# ML estimates

With ML-r²SCAN+rVV10, we obtain for xenon dibromide in I4/mmm a predicted direct gap Eg^dir of 1.90 eV.
Calculations on Mn3Cu4 in I4/mmm with ML-r²SCAN yield a r.m.s. Fermi speed of 5.47 ×10⁵ m/s.